A fitted model's guesses (not calculations):

| Crystal | Symmetry | Theory | Shear wave velocity [km/s] |
|---|---|---|---|
| orthorhombic Ca4MgTe5 | Immm | ML-DFT-r2SCAN | 2.47 |
| cubic Zr6Sc7Fe4Rh | F-43m | ML-DFT-r2SCAN | 2.34 |
| hexagonal Nb3Se3S | P63/m | ML-DFT-r2SCAN | 2.86 |
| tetragonal MgPt5Ga | P4/mmm | ML-DFT-r2SCAN | 2.12 |
| Mg15Mn4Ga6Si4Ge6 | P4/mmm | ML-DFT-r2SCAN | 3.30 |
| tetragonal Hf2FeSnN | P4/mmm | ML-DFT-r2SCAN | 2.56 |
| FeNi6Ir2Rh6 | Pmm2 | ML-DFT-r2SCAN | 3.01 |
| monoclinic TiTaSbO6 | C2 | ML-DFT-r2SCAN | 3.06 |
| C12K16CuSb2O8 | Pmn21 | ML-r2SCAN+rVV10 | 2.29 |
| cubic Y12S6Ge | Im-3 | ML-DFT-r2SCAN | 2.57 |
| tetragonal ZnMnGa | I4mm | ML-DFT-r2SCAN | 2.40 |
| monoclinic Zr3Zn2Al4 | C2/m | ML-DFT-r2SCAN | 4.04 |